Q: What does ML-r2SCAN with HSE06 band edges give for the Cl$_{O}$ defect in GeZrO$_{4}$ in Cmmm, orthorhombic (defect formation energy minimized over growth conditions) (remark: further charges may be stable)?
A: The formation energy with Fermi level in mid gap is 1.90 eV.

Q: What does an ML model of the study of a defect (r2SCAN+rVV10, against HSE06's band edges) give for the H$_{i}$ defect in ordered Mg$_{0.75}$Cd$_{0.25}$Te in P-43m, cubic (remark: further charges may be stable)?
A: The defect's formation energy in mid-gap, under the growth that favours it is 2.01 eV.

Q: What does ML-r2SCAN+rVV10 with HSE06 band edges give for the Na$_{K}$ defect in cubic caesium potassium antimonide (defect formation energy minimized over growth conditions) (remark: further charges may be stable)?
A: The formation energy with Fermi level in mid gap is 0.03 eV.

Q: What does an ML model of the study of a defect (r2SCAN, against HSE06's band edges) give for the H$_{i}$ defect in BaGa$_{5}$Ag$_{3}$S$_{3}$O$_{7}$ in P2$_{1}$/c, monoclinic (remark: further charges may be stable)?
A: The defect's formation energy in mid-gap, under the growth that favours it is 0.80 eV.

Q: What does ML-r2SCAN with HSE06 band edges give for the Cs$_{Cu}$ defect in CsCu$_{2}$VS$_{4}$ in Ama2, orthorhombic (defect formation energy minimized over growth conditions) (remark: further charges may be stable)?
A: The formation energy with Fermi level in mid gap is 2.12 eV.

Q: What does ML-r2SCAN with HSE06 band edges give for interstitial Sr in Sr3W2O9 in R-3c (in the growth that favours it most) (remark: further charges may be stable)?
A: The formation energy with Fermi level in mid gap is 3.10 eV.

Task: estimate the ML-r2SCAN with HSE06 band edges result for the Ta$_{i}$ defect in AlTaWO$_{7}$ in P1, triclinic (defect formation energy minimized over growth conditions) (remark: further charges may be stable).
Answer: formation energy with Fermi level in mid gap -1.82 eV

Q: What does ML-r2SCAN with HSE06 band edges give for the V$_{O}$ defect in C$_{4}$H$_{6}$LiN$_{3}$O$_{6}$ in P-1, triclinic (defect formation energy minimized over growth conditions) (remark: further charges may be stable)?
A: The formation energy with Fermi level in mid gap is 0.96 eV.

Task: estimate the ML-r2SCAN with HSE06 band edges result for the Fe$_{Ga}$ defect in Ti$_{2}$Ni$_{2}$GaBi in I-42d, tetragonal (defect formation energy minimized over growth conditions) (remark: further charges may be stable).
Answer: formation energy with Fermi level in mid gap 1.60 eV

Task: estimate the ML-r2SCAN with HSE06 band edges result for interstitial Sb in Ag2BeSiS4 in I-4 (in the growth that favours it most) (remark: further charges may be stable).
Answer: formation energy with Fermi level in mid gap 3.29 eV

Task: estimate the ML-r2SCAN with HSE06 band edges result for the Li$_{Mg}$ defect in ordered inverse spinel magnesium gallium oxide in P4$_{1}$22, tetragonal (defect formation energy minimized over growth conditions) (remark: further charges may be stable).
Answer: formation energy with Fermi level in mid gap 0.95 eV

Q: What does ML-r2SCAN with HSE06 band edges give for the Gd$_{Nd}$ defect in BaNdGaO$_{4}$ in P2$_{1}$2$_{1}$2$_{1}$, orthorhombic (defect formation energy minimized over growth conditions) (remark: further charges may be stable)?
A: The formation energy with Fermi level in mid gap is -0.04 eV.